{"compound": "Zr3ZnP", "space_group": "Cmcm", "method": "ML-r2SCAN", "intensity reflection coefficient at 450 nm [%]": 43.3}
{"compound": "orthorhombic PrVO3", "method": "ML-HSE06", "normal-incidence reflectivity from ε∞": 0.143}
{"compound": "YNb2Ga", "space_group": "Pmma", "method": "ML-r2SCAN", "average interband contribution to Im(ε) in the 800–2500 nm range": 42.6}
{"compound": "R-3m Sr2NBr(0001) on I4/mcm TlSe(110)", "method": "ML-r2SCAN+rVV10", "shortest interfacial contact distance [Å]": 3.22}
{"compound": "Co5Zn2AlB2", "space_group": "P4/mbm", "method": "ML-r2SCAN", "density of states at the Fermi level [per eV per atom]": 0.387}
{"compound": "MoRh6Y", "space_group": "P4/mmm", "method": "ML-r2SCAN", "spin polarization at the Fermi level [%]": 8}
{"compound": "As2SiO4", "space_group": "Pnma", "system": "for T = 300 K", "method": "ML-r2SCAN+U", "lattice component of thermal diffusivity [mm²/s]": 1.53}
{"compound": "Tm6Cr23", "space_group": "Fm-3m", "method": "ML-r2SCAN", "density of states at the Fermi level [per eV per atom]": 0.381}